# Output of a DFT surrogate for materials that may not exist (not calculations)

We ran ML-r2SCAN meta-GGA on Sr2SeO (space group P3) and found that its Poisson's ratio is 0.282.
We ran ML-r2SCAN meta-GGA on Cr2Te3 (space group R-3) and found that its Poisson's ratio is 0.226.